Rough figures, taken from calculations and perturbed at random

approximate DFT-HSE06 gives the La–C complex (La_Al–C_O) in sapphire (alumina) a pair binding energy (positive means attraction) for neutral pair from neutral constituents of 0.48 eV.
approximate DFT-HSE06 predicts that the vacancy–Si complex (V_N–Si_Al) in aluminum nitride has a pair binding energy (positive means attraction) for Si_Al• + V_N′′ → (Si_Al–V_N)′ of 1.71 eV.
approximate DFT-HSE06 predicts that the Cd–C complex (Cd_Ga–C_Ga) in gallium nitride has a pair binding energy (positive means attraction) for C_Ga• + Cd_Ga× → (C_Ga–Cd_Ga)• of 1.97 eV.
approximate DFT-HSE06 gives the N–Fe complex (N_O–Fe_Ga) in β-gallium oxide in #12 a pair binding energy (positive means attraction) for Fe_Ga× + N_O′ → (Fe_Ga–N_O)′ of -0.34 eV.
approximate DFT-HSE06 gives the Li–Al complex (Liᵢ–Al_Si) in α-quartz silica in #154 (remark: some electrons of Al_Si–Li_i(-2) may be the host's own; the host may rearrange around Li_i(-1)) a pair binding energy (positive means attraction) for Al_Si′ + Liᵢ′ → (Al_Si–Liᵢ)′′ of -0.42 eV.
approximate DFT-HSE06 predicts that the Zn–Sn complex (Zn_Ga–Sn_Ga) in gallium arsenide has a pair binding energy (positive means attraction) for Sn_Ga• + Zn_Ga′ → (Sn_Ga–Zn_Ga)× of 0.31 eV.
approximate DFT-HSE06 predicts that Al on Y's site next to Al on Y's site in cubic Y2O3 in Ia-3 (remark: the host may rearrange around Al_Y–Al_Y(+2)) has a pair binding energy (positive means attraction) for Fermi level at the host's own trapped hole's level of -0.23 eV.
approximate DFT-HSE06 predicts that the Ti–Na complex (Ti_Mg–Na_Mg) in magnesium oxide has a pair binding energy (positive means attraction) for Na_Mg′ + Ti_Mg× → (Na_Mg–Ti_Mg)′ of 0.91 eV.
approximate DFT-HSE06 gives the Si–Al complex (Si_Ge–Al_Ge) in rutile germanium dioxide a pair binding energy (positive means attraction) for Al_Ge′ + Si_Ge× → (Al_Ge–Si_Ge)′ of 0.07 eV.
approximate DFT-HSE06 gives Ga on Si's site next to interstitial H in zinc-blende SiGe in F-43m (an ordered alloy) a pair binding energy (positive means attraction) for Fermi level in the middle of the gap of 1.03 eV.
approximate DFT-HSE06 gives the vacancy–Mg complex (V_O–Mg_Ti) in anatase titanium dioxide (remark: Mg_Ti–v_O(+2) is lower with its parts further apart; the host may rearrange around Mg_Ti–v_O(+2)) a pair binding energy (positive means attraction) for Mg_Ti× + V_O•• → (Mg_Ti–V_O)•• of 0.06 eV.
approximate DFT-HSE06 predicts that vanadium substituting for Si next to Cl substituting for C in 4H-silicon carbide has a pair binding energy (positive means attraction) for Fermi level in the middle of the gap of 2.12 eV.
approximate DFT-HSE06 gives the In–In complex (In_Si–In_Si) in silicon a pair binding energy (positive means attraction) for Fermi level at the valence band maximum of 1.25 eV.
approximate DFT-HSE06 gives the Zr–Sr complex (Zr_La–Sr_La) in hexagonal lanthanum oxide in #164 (remark: a level of Zr_La(0) may be missing) a pair binding energy (positive means attraction) for neutral pair from neutral constituents of 4.83 eV.
approximate DFT-HSE06 predicts that the vacancy–Li complex (V_Zn–Li_Zn) in monoclinic IGZO in #10 (ordered alloy structure) has a pair binding energy (positive means attraction) for Li_Zn′ + V_Zn′′ → (Li_Zn–V_Zn)′′′ of -1.1 eV.
approximate DFT-HSE06 gives a tungsten–sulfur divacancy (V_W–V_S) in tungstenite (tungsten disulfide) in #194 (remark: v_W(-3) may not be converged) a pair binding energy (positive means attraction) for Fermi level at the conduction band minimum of 1.73 eV.
approximate DFT-HSE06 predicts that the O–P complex (Oᵢ–P_Si) in beta-silicon nitride has a pair binding energy (positive means attraction) for P_Si• + Oᵢ× → (P_Si–Oᵢ)• of -0.12 eV.
approximate DFT-HSE06 predicts that the Sr–Si complex (Sr_Hf–Si_Hf) in orthorhombic hafnium oxide in #29 has a pair binding energy (positive means attraction) for Fermi level in the middle of the gap of 0.8 eV.
approximate DFT-HSE06 predicts that the vacancy–S complex (V_O–S_O) in zinc oxide has a pair binding energy (positive means attraction) for neutral pair from neutral constituents of 0.13 eV.
approximate DFT-HSE06 predicts that the vacancy–Mg complex (V_Sr–Mg_Ti) in tetragonal strontium titanate in #140 (remark: sensitive to the host's soft mode; the perfect host can distort, which the reference lacks; the host may rearrange around Mg_Ti–v_Sr(0); the host may rearrange around Mg_Ti(0); the host may rearrange around v_Sr(0)) has a pair binding energy (positive means attraction) for Mg_Ti× + V_Sr× → (Mg_Ti–V_Sr)× of 0.86 eV.
approximate DFT-HSE06 predicts that the O–Nb complex (Oᵢ–Nb_Zr) in monoclinic zirconia has a pair binding energy (positive means attraction) for Nb_Zr• + Oᵢ′′ → (Nb_Zr–Oᵢ)′ of 0.65 eV.
approximate DFT-HSE06 predicts that the O–Al complex (O_N–Al_Si) in orthorhombic disilicon dinitride oxide in #36 has a pair binding energy (positive means attraction) for Fermi level at the valence band maximum of 0.82 eV.
approximate DFT-HSE06 gives the vacancy–Ta complex (V_W–Ta_W) in 2H-tungsten diselenide in #194 a pair binding energy (positive means attraction) for neutral pair from neutral constituents of 0.58 eV.
approximate DFT-HSE06 predicts that the Si–Si complex (Si_Sc–Si_Sc) in cubic scandium oxide has a pair binding energy (positive means attraction) for Si_Sc• + Si_Sc• → (Si_Sc–Si_Sc)•• of 0.47 eV.